Surrogate-model predictions (not simulated directly):

HgNa2F8 (space group I422)
functional: ML-r2SCAN shifted to the HSE06 gap
refractive index at 589 nm (E ⊥ c): 1.80

Ca2TeS (space group P4/nmm)
functional: ML-DFT (r2SCAN)
33 component of the elastic stiffness tensor in Voigt notation: 102 GPa

CsCu2Ag3Bi2 (space group R-3m)
functional: ML-r2SCAN+rVV10 shifted to the HSE06 gap
α at 589 nm (direct transitions only): 34.5 per μm

ZrZn3P2 (space group C2/m)
functional: ML-DFT (r2SCAN)
smallest principal plasma frequency: 1.94 eV